Estimated by a model fitted to DFT

ZnAl₂O₄ (111) covered by MgAl₂O₄ (111) was studied in surrogate r2SCAN+rVV10, where its work of separation W_sep equals 6.03 J/m2.

Within surrogate r2SCAN+rVV10, rhombohedral LaAlO₃ (101̄4) covered by YH₂ (110) (remark: this method failed a lab check: work of separation) is found to have a work of separation W_sep of 1.6 J/m2.

Ti₃AlC₂ (0001) covered by HoMg (110) was studied in surrogate r2SCAN+rVV10, where its work of separation W_sep equals 2.88 J/m2.

ScRh₃ (100) covered by ZrW₂ (110) was studied in surrogate r2SCAN+rVV10, where its work of separation W_sep equals 5.96 J/m2.

CaZn₂As₂ (101̄1) covered by PtGe₂ (010) was studied in surrogate r2SCAN+rVV10 (remark: this method failed a lab check: work of separation), where its work of separation W_sep equals 0.84 J/m2.

P6/mmm NbAu2(11-20) on P6/mmm NbB2(11-20) was studied in surrogate r2SCAN+rVV10, where its work of separation W_sep equals 3.86 J/m2.

ScAuSn (110) covered by Ag₂F (011̄1) was studied in surrogate r2SCAN+rVV10 (remark: this method failed a lab check: work of separation), where its work of separation W_sep equals 2.56 J/m2.

Within surrogate r2SCAN+rVV10, ZrRh₃ (100) covered by HfH₂ (112) is found to have a work of separation W_sep of 3.91 J/m2.

Within surrogate r2SCAN+rVV10, V₂B₃ (010) covered by PtSn (101̄1) is found to have a work of separation W_sep of 3.88 J/m2.

Within surrogate r2SCAN+rVV10, Al3Sc(111) on BaF2(110) (fluorite structure) (remark: this method failed a lab check: a work of adhesion's change between two substrates) is found to have a work of separation W_sep of 0.57 J/m2.

Cu (110) covered by V (100) was studied in surrogate r2SCAN+rVV10, where its work of separation W_sep equals 3.53 J/m2.

Pnma Cr3C2(001) on Pm-3m Ni3Si(100) was studied in surrogate r2SCAN+rVV10, where its work of separation W_sep equals 5.24 J/m2.